# Properties predicted by machine learning for real and hypothetical materials

Formula & Theory & Remark & Unrelaxed work of separation [J m-2] \\
\hline
largely disordered Nb3Ni on amorphous ZrO2 & ML-DFT-r2SCAN & a learned potential made the glass & 3.58 \\
Mo$_3$Au gate on hafnium silicate, with 4.5 O/nm² at the interface & ML-DFT-r2SCAN & a learned potential made the glass & 1.48 \\
Lu$_3$Pt gate on alumina, with 7 O/nm² at the interface & ML-DFT-r2SCAN & a learned potential made the glass & 3.41 \\
Mg$_3$La gate on hafnium oxide & ML-DFT-r2SCAN & a learned potential made the glass & 2.27 \\
PtTl on amorphous ZrO2 & ML-DFT-r2SCAN & a learned potential made the glass & 0.34 \\
crystalline Ni$_3$Ir gate on zirconia, with 4.5 O/nm² at the interface & ML-DFT-r2SCAN & a learned potential made the glass & 2.17 \\
AlV gate on silica & ML-DFT-r2SCAN & a learned potential made the glass & 0.73 \\
Co$_3$Pd gate on zirconia & ML-DFT-r2SCAN & a learned potential made the glass & 1.48 \\
SbSr gate on alumina & ML-DFT-r2SCAN & a learned potential made the glass & 1.51 \\
Tl3Rh on amorphous ZrO2 & ML-DFT-r2SCAN & a learned potential made the glass & 0.30 \\
Ru3Rh on amorphous SiO2 & ML-DFT-r2SCAN & a learned potential made the glass & 0.79 \\
Co$_3$Zr gate on hafnium oxide, with 4.5 O/nm² at the interface & ML-DFT-r2SCAN & a learned potential made the glass & 3.57 \\
largely disordered Fe$_3$Ba gate on alumina & ML-DFT-r2SCAN & a learned potential made the glass & 2.37 \\
CuMg gate on alumina & ML-DFT-r2SCAN & a learned potential made the glass & 1.68 \\
Zr3Y on amorphous HfSiO4 & ML-DFT-r2SCAN & a learned potential made the glass & 2.80 \\
largely disordered RuSr gate on hafnium oxide & ML-DFT-r2SCAN & a learned potential made the glass & 3.25 \\